Estimated by a model fitted to DFT

Rh(111) on a LaScO₃(010) (orthorhombic perovskite type) substrate by estimated r²SCAN+rVV10 (remark: this method failed a lab check: a work of adhesion's change between two substrates) -> W_sep 1.6 J/m^2
TiN(001) on an AlF₃(10−10) (rhombohedral trifluoride type) substrate by estimated r²SCAN+rVV10 (remark: this method failed a lab check: a work of adhesion's change between two substrates) -> W_sep 0.4 J/m^2
trigonal Ta₂C(01-11) grown on tetragonal ZrGeO₄(103) by estimated r²SCAN+rVV10 (remark: this method failed a lab check: work of separation) -> W_sep 2.6 J/m^2
cubic Sc₃InN(110) grown on hexagonal Tm(0001) by estimated r²SCAN+rVV10 -> W_sep 2.3 J/m^2
hexagonal Tc(0001) grown on hexagonal Pm(0001) by estimated r²SCAN+rVV10 -> W_sep 3.5 J/m^2
Au(001) on a TaN-terminated Ta₂N(11−21) (ε-Fe2N type) substrate by estimated r²SCAN+rVV10 (remark: this method has passed no lab check, and failed one on pairs that react) -> W_sep 3.5 J/m^2
cubic InTe(100) grown on tetragonal PbF₄(001) by estimated r²SCAN+rVV10 (remark: this method failed a lab check: work of separation) -> W_sep 1.4 J/m^2
trigonal SiTe₂(01-11) grown on orthorhombic PtGe(011) by estimated r²SCAN+rVV10 -> W_sep 0.9 J/m^2
cubic ZrMo₂(100) grown on cubic ScPt₃(100) by estimated r²SCAN+rVV10 -> W_sep 5.1 J/m^2
Os(0001) on a CdF₂(111) (fluorite type) substrate by estimated r²SCAN+rVV10 (remark: this method failed a lab check: a work of adhesion's change between two substrates) -> W_sep 1.2 J/m^2
orthorhombic Cu₃Al(021) grown on InSe(0001) [P6₃/mmc] by estimated r²SCAN+rVV10 (remark: this method failed a lab check: work of separation) -> W_sep 0.5 J/m^2
cubic Au(111) grown on cubic Fe₃O₄(100) by estimated r²SCAN+rVV10 -> W_sep 1.6 J/m^2